Rough figures, taken from calculations and perturbed at random

* HfO2 in Pca21, Mg on Hf's site next to Si on Hf's site: approximate HSE (remark: some electrons of Mg_Hf–Si_Hf(-4) may be the host's own; Mg_Hf–Si_Hf(-4) may not be converged) (3-/4-) thermodynamic transition level above the valence band edge 5.65 eV